Neural-network predictions for materials that may not exist (not simulated directly)

Calculations on monoclinic Bi7VSb24Se48 in Cm, #8 with ML-r2SCAN+rVV10 yield a static k value of 65.
Calculations on the (20-1) surface of BaSr7In14SiP16 in P21 with ML-r2SCAN yield a γ_surf of 0.7 J m-2.